Estimated by a model fitted to DFT

crystal & symmetry & case & functional & remark & result \\
\hline
polar orthorhombic HfO2 & - & Cr at an interstitial site paired with Zr substituting for Hf at nearest-neighbour distance & ML-predicted HSE06 & - & defect-pair binding energy for Zr_Hf(0) + Cr_i(+3) → Zr_Hf–Cr_i(+3) 0.05 eV \\
β-Si3N4 & P63/m & nearest-neighbour configuration of one K atom in an interstitial position and the Be-on-Si substitution & ML-estimated HSE06 & - & neutral complex dissociation energy 6.24 eV \\
4H-SiC & - & Sn(i) carrying total charge +4 & ML-predicted r2SCAN & - & migration enthalpy 3.67 eV \\
diamond cubic Si & Fd-3m & C-on-Si substitution as a nearest neighbour of the K interstitial & surrogate HSE06 & shallow levels aren't counted & transition level above valence band (+1/-1) 1.1 eV \\